Estimates for ideal, clean interfaces

compound & functional & remark & result \\
\hline
rhombohedral Al2O3(0001)/SrZn2As2(0001) stack & ML-r2SCAN+rVV10 & - & work per unit area to separate the interface into two free surfaces 1 J/m² \\
HfMo2(100)/Hf5Si3(10-10) stack & ML-r2SCAN+rVV10 & - & work per unit area to separate the interface into two free surfaces 4.4 J/m² \\
HfGe2(010)/WS2(0001) stack & ML-r2SCAN+rVV10 & this method failed a lab check: work of separation & work per unit area to separate the interface into two free surfaces 0.8 J/m² \\
Y2BiO2(001)/LiOH(001) stack & ML-r2SCAN+rVV10 & this method failed a lab check: work of separation & work per unit area to separate the interface into two free surfaces 0.9 J/m² \\
Pm(0001)/FeSi(100) stack & ML-r2SCAN+rVV10 & this method failed a lab check: work of separation & work per unit area to separate the interface into two free surfaces 3.5 J/m² \\
Pm-3m AuZn(100) on P-6m2 GaSe(0001) & ML-r2SCAN+rVV10 & this method failed a lab check: work of separation & work per unit area to separate the interface into two free surfaces 0.5 J/m² \\
Nb2C(100)/NdGa2(10-11) stack & ML-r2SCAN+rVV10 & - & work per unit area to separate the interface into two free surfaces 3.1 J/m² \\
Hf5Ge3(10-10)/Bi2SiO5(100) stack & ML-r2SCAN+rVV10 & this method failed a lab check: work of separation & work per unit area to separate the interface into two free surfaces 4.1 J/m² \\
Mg(10-11)/FePt(101) stack & ML-r2SCAN+rVV10 & - & work per unit area to separate the interface into two free surfaces 2.8 J/m² \\
Pm-3m BaNbO3(110) on Pnma ScAlO3(001) & ML-r2SCAN+rVV10 & this method failed a lab check: work of separation & work per unit area to separate the interface into two free surfaces 1.9 J/m² \\
P63/mmc Ru(10-10) on P6322 Ni3N(10-11) & ML-r2SCAN+rVV10 & - & work per unit area to separate the interface into two free surfaces 5.1 J/m² \\
CoAl(110) bonded to Al2SiO5(001) & ML-r2SCAN+rVV10 & this method failed a lab check: a work of adhesion's change between two substrates & reversible work per unit area to separate the interface into two free surfaces 1.1 J/m² \\
V3Sb(110)/W2C(010) stack & ML-r2SCAN+rVV10 & - & work per unit area to separate the interface into two free surfaces 6.3 J/m² \\
Pd3Sn(110)/LaRh(010) stack & ML-r2SCAN+rVV10 & - & work per unit area to separate the interface into two free surfaces 3 J/m² \\
C2/m Ga4GeO8(001) on Cmc21 Rb2S3(110) & ML-r2SCAN+rVV10 & - & work per unit area to separate the interface into two free surfaces 0.8 J/m² \\
La(001) bonded to MgB2(10−11) & ML-r2SCAN+rVV10 & this method has passed no lab check, and failed one on pairs that react & reversible work per unit area to separate the interface into two free surfaces 2.3 J/m² \\
Pnma MoGe2(001) on Pnma Pt2Ge3(100) & ML-r2SCAN+rVV10 & - & work per unit area to separate the interface into two free surfaces 3.7 J/m² \\
NiMnSb(111)/Sb2Te(0001) stack & ML-r2SCAN+rVV10 & - & work per unit area to separate the interface into two free surfaces 1.7 J/m² \\
BiOF(001)/Gd3NbO7(010) stack & ML-r2SCAN+rVV10 & - & work per unit area to separate the interface into two free surfaces 1.2 J/m² \\
LaZn5(0001)/RhSi(110) stack & ML-r2SCAN+rVV10 & - & work per unit area to separate the interface into two free surfaces 2.6 J/m² \\
Ti5Te4(110)/SrGa4(103) stack & ML-r2SCAN+rVV10 & - & work per unit area to separate the interface into two free surfaces 0.9 J/m² \\
Pd3S(001)/TiAl(101) stack & ML-r2SCAN+rVV10 & - & work per unit area to separate the interface into two free surfaces 3.4 J/m² \\
P4/mbm Mo3B2(110) on Fm-3m ZrB12(110) & ML-r2SCAN+rVV10 & - & work per unit area to separate the interface into two free surfaces 5.1 J/m² \\
Y2C(10-14)/ZrSi2(010) stack & ML-r2SCAN+rVV10 & - & work per unit area to separate the interface into two free surfaces 3.3 J/m² \\